Properties predicted by machine learning for materials that may not exist

ML-r²SCAN predicts that monoclinic Y16Al12Zn4Si(10-3) [C2] has an electron work function of 3.43 eV.
ML-r²SCAN gives orthorhombic Nb15PbB16(001) [Cmm2] an electron work function of 4.08 eV.
ML-r²SCAN predicts that tetragonal ScPt7Ge2(107) [I4/mmm] has an electron work function of 5.02 eV.
ML-r2SCAN+D4 predicts that orthorhombic MnGa2Si3(041) [Cmmm] has an electron work function of 4.48 eV.